Learned estimates of DFT results for known or invented materials (not simulated directly):

Q: What does ML-r²SCAN give for a-Ti0.76Al0.15Ge0.09O1.925 (remark: a learned potential made the glass)?
A: The E_form is -2.76 eV/atom.

Task: estimate the ML-r²SCAN result for a-SiO2-Sc2O3-Al2O3-Ta2O5 (23.1 mol% Sc2O3, 9.5 mol% Al2O3 and 3.4 mol% Ta2O5, balance SiO2) (remark: a learned potential made the glass).
Answer: E_form -3.18 eV/atom

Q: What does ML-r²SCAN give for a-Si0.91Ta0.09OxNy (N/(N+O) = 0.17) (remark: a learned potential made the glass)?
A: The E_form is -2.52 eV/atom.

Q: What does ML-r2SCAN+D3 give for amorphous Si43Ge14S43 (remark: a learned potential made the glass)?
A: The E_form is -0.31 eV/atom.

Q: What does ML-r2SCAN+D3 give for a-Ge17Sb5Te78 (remark: a learned potential made the glass)?
A: The E_form is 0.08 eV/atom.

Q: What does ML-r2SCAN+D3 give for amorphous As71Ga7S22 (remark: a learned potential made the glass)?
A: The E_form is -0.04 eV/atom.

Q: What does ML-r²SCAN give for amorphous Al50Si41Ti6Sc3 oxynitride with 30% N (remark: a learned potential made the glass)?
A: The E_form is -2.43 eV/atom.

Task: estimate the ML-r2SCAN+D3 result for amorphous Si14Sb3S63Se20 (remark: a learned potential made the glass).
Answer: E_form -0.19 eV/atom